Estimates from a network trained on simulations for real and hypothetical materials (not calculations).

Task: estimate the ML-DFT-r2SCAN result for MgZn7CuPd2 (Imma).
Answer: bulk modulus K 109 GPa

Task: estimate the ML-DFT-r2SCAN result for Pt15AlSi8 (I-4m2).
Answer: bulk modulus K 217 GPa